# ML estimates for possibly hypothetical materials (not simulated directly)

crystal  space group  method  remark  result
V2Se9(110)/W2B(001)  -  ML-r2SCAN+rVV10  this method failed a lab check  ideal work of separation 3.23 J m⁻²
Zn2PbSiAs4  I-4  ML-r²SCAN  -  formation energy -0.14 eV/atom